ML-r2SCAN predicts that amorphous Si68Ti32 oxide (remark: a learned potential made the glass) has a ΔEf of -2.9 eV/atom.
ML-HSE06 gives Si0.91Y0.09O1.702N0.168 glass (remark: a learned potential made the glass) an estimated gap with tail states of 5.1 eV.